Estimates, from a fitted model

compound | ML-estimated characteristic Debye temperature [K]
Sb<sub>0.42</sub>Ge<sub>0.58</sub> 248
CaPdSb 254
Ta0.8V0.2 [Im-3m] 256
Ge<sub>4</sub>CuNi 315
HoRuB<sub>4</sub> 632
BaPr<sub>2</sub>Ni<sub>9</sub> [P6/mmm, hexagonal] 290
Fe3Bi [Pm-3n] 253
Ga<sub>2</sub>RhPt 290
AlVMo 486
Li<sub>2</sub>ZnPb 211
HoAlSn 290
Tb<sub>2</sub>Cr<sub>4</sub>Cu<sub>3</sub>C<sub>3</sub> 378
LaAl<sub>2</sub>Co<sub>2</sub> 361
Ba<sub>2</sub>MnV<sub>2</sub>H<sub>0.7</sub>Ag<sub>0.3</sub>O<sub>9</sub> [P2<sub>1</sub>/m, monoclinic] 328
KZnBi 171
YbTlPd4 210
LuAg<sub>2</sub>Sn [Fm-3m, cubic] 207
LaBiS1.8N0.2O 227
RbCd<sub>4</sub>P<sub>3</sub> [P4/mmm, tetragonal] 214
SrYZn3AgSe6 235
NdCd<sub>12</sub> 206
LaNiMgO<sub>4</sub> 460
Mn<sub>0.7</sub>Pb<sub>0.3</sub>O<sub>2</sub> 475
ScPd1.5Ni0.5Sn 285